NbNiIn2 in Cmcm by ML-r2SCAN meta-GGA -> daylight through a 10 nm film 21.2 %
LaZrTaN3 in P2_1/m by ML-r2SCAN meta-GGA -> daylight through a 10 nm film 45.6 %
TaWMo in Fmm2 by ML-r2SCAN meta-GGA -> daylight through a 10 nm film 18.5 %
Sc4Rh2PtNi in R-3m by ML-r2SCAN meta-GGA -> daylight through a 10 nm film 50.3 %